Output of a DFT surrogate (not simulated directly).

BaIn2Se4 (I-4) / ML-r2SCAN+rVV10 and r2SCAN / largest longitudinal e 0.27 C/m²
Ir5As (Cmmm) / ML-r²SCAN / interband ε2 (1.25 eV) 51.2
ZrFeBi (F-43m), (100) surface, from the bulk band edges / ML-r²SCAN / electron affinity 3.25 eV
K2Sb3 (Fmmm) / ML-r²SCAN / r2SCAN gap without the coupling 0.27 eV
MgZnTe3 (P21/m) / ML-r2SCAN+rVV10 / rms Fermi velocity 4.05 ×10⁵ m/s
Ta11H8Br3O7Re (P-1) / ML-r2SCAN+rVV10 shifted to the HSE06 gap / efficiency of an ideal solar cell 0.5 μm thick by direct absorption 18.5 %
Ru2Rh3 (C2/m) / ML-r²SCAN / elastic constant (C11) 550 GPa
Ni2MoZr (Fm-3m) / ML-r²SCAN / largest atomic moment 0.72 μB
Bi2Gd2Al2O9 (Pbam) / ML-r²SCAN / vibrational free energy (600 K) -56 meV/atom
SnTi8O16 (P1) / ML-r2SCAN+U / longitudinal sound speed 7.58 km/s
Fe2IrO5 (C2/c) / ML-r²SCAN / magnetisation 0.004 T
Se7H14NNaO9As2 (P-1) / ML-HSE06 / predicted least direct gap 2.90 eV
BaRaGe2O4 (R-3m) / ML-r2SCAN+rVV10 / cohesive energy 5.10 eV/atom
Sr2MnAs2 (Cmc21) / ML-r2SCAN+rVV10 / hydrostatic bulk modulus 45 GPa
CaTiZn3Ga3N7 (P-1) / ML-r2SCAN, of the electrons alone, at long wavelengths / birefringence 0.089
Ca2Nb2CoSiO10 (Fm-3m) / ML-r2SCAN+U / ionic permittivity 26.9
Ga(010) on Hf-ended SrHfO3(010) (orthorhombic perovskite structure) / ML-r2SCAN+rVV10 (remark: this method failed a lab check) / contact angle 103 degrees
Li2Hf3AgBi3S12 (P21/c) / ML-r²SCAN / vibrational free energy (600 K) -156 meV/atom
MgSi2Ni4AgAu2 (P4/mmm) / ML-r²SCAN / permittivity at 633 nm (ε1) -5.0
La2RhPt3P4 (P-4m2) / ML-r²SCAN / colour CIELAB (L*) 72.4
Mg5As3F (I4/mcm) / ML-r²SCAN / strongest infrared line 260 cm-1
Cs2NaIr2Br9 (Cc) / ML-r2SCAN shifted to the HSE06 gap+SOC / onset of direct absorption at 1 per μm 2.54 eV
rhombohedral Ni3S2(21-31) on a tetragonal AgAlTe2(103) substrate / ML-r2SCAN+rVV10 / interface dipole -0.23 eV
InGa2P3 (Cc), (010) surface / ML-r²SCAN / predicted gap at face 1.39 eV